Output of a DFT surrogate for materials that may not exist (not simulated directly):

Ca1 Ga6 Mg2(150) surface (Immm, No. 71); ML-DFT-r2SCAN; γ<sub>surf</sub>: 0.84 J m⁻²
Al2 O8 Sr3 Zr1(01-11) surface (P-3m1, No. 164); ML-DFT-r2SCAN; γ<sub>surf</sub>: 1.12 J m⁻²
Ir1 O4 Ta1(131) surface (Cmmm, No. 65); ML-DFT-r2SCAN; γ<sub>surf</sub>: 1.44 J m⁻²
Ac2 At1 Bi4 Br1 O8(1-10) surface (P-1, No. 2); ML-DFT-r2SCAN; γ<sub>surf</sub>: 0.37 J m⁻²
K1 Rh4 Sb12(310) surface (Im-3, No. 204); ML-DFT-r2SCAN; γ<sub>surf</sub>: 0.79 J m⁻²
Mn1 S4 Sr2(100) surface (Fd-3m, No. 227); ML-r2SCAN+rVV10; γ<sub>surf</sub>: 0.47 J m⁻²
SrLi5CaCo5 (P6/mmm), (30-31) surface; ML-DFT-r2SCAN; γ<sub>surf</sub>: 0.78 J m⁻²
silver arsenate (Ag<sub>3</sub>AsO<sub>4</sub>) (C2/c, No. 15), (110) surface; ML-DFT-r2SCAN; γ<sub>surf</sub>: 0.49 J m⁻²
Ge4 Rh7 Zr3(112) surface (C2/m, No. 12); ML-DFT-r2SCAN; γ<sub>surf</sub>: 1.79 J m⁻²
Ag1 Pd6 Zn5(100) surface (Immm, No. 71); ML-r2SCAN+rVV10; γ<sub>surf</sub>: 1.70 J m⁻²
Au7W8 (P42/mnm), (301) surface; ML-DFT-r2SCAN; γ<sub>surf</sub>: 1.87 J m⁻²
Ba1 Cu2 O8 P2(2-1-13) surface (R-3, No. 148); ML-r2SCAN+U; γ<sub>surf</sub>: 0.66 J m⁻²
silver aluminum sulfide (AgAlS<sub>2</sub>) (I-42d, No. 122), (110) surface; ML-r2SCAN+rVV10; γ<sub>surf</sub>: 0.73 J m⁻²
Cr3 Mn6 Si4 Ti3(213) surface (I4/mmm, No. 139); ML-DFT-r2SCAN; γ<sub>surf</sub>: 2.08 J m⁻²
Al1 Cr1 Mg1 S4(110) surface (Imma, No. 74); ML-DFT-r2SCAN; γ<sub>surf</sub>: 0.69 J m⁻²
palladium pyrophosphate (Pd<sub>2</sub>P<sub>2</sub>O<sub>7</sub>) (Fd-3m, No. 227), (211) surface; ML-DFT-r2SCAN; γ<sub>surf</sub>: 0.70 J m⁻²
Ge1 Np2 O6(111) surface (Pbcn, No. 60); ML-DFT-r2SCAN; γ<sub>surf</sub>: 0.98 J m⁻²
Al1 In3 O1(111) surface (Pm-3m, No. 221); ML-DFT-r2SCAN; γ<sub>surf</sub>: 0.31 J m⁻²
N7 O1 Ra1 Th1 Y6(001) surface (P4/mmm, No. 123); ML-r2SCAN+rVV10; γ<sub>surf</sub>: 0.42 J m⁻²
As5 Se1 Y6(131) surface (C2/m, No. 12); ML-r2SCAN+rVV10; γ<sub>surf</sub>: 0.87 J m⁻²
K5WSbSe8 (P-4), (110) surface; ML-r2SCAN+rVV10; γ<sub>surf</sub>: 0.28 J m⁻²
Ba4 Ga5(0001) surface (P6<sub>3</sub>/mmc, No. 194); ML-DFT-r2SCAN; γ<sub>surf</sub>: 0.39 J m⁻²
In2 Si1 Ta9(100) surface (Fmm2, No. 42); ML-DFT (LDA); γ<sub>surf</sub>: 2.49 J m⁻²
Ba3 O9 Ru2 Zn1(001) surface (Cmcm, No. 63); ML-r2SCAN+U; γ<sub>surf</sub>: 0.96 J m⁻²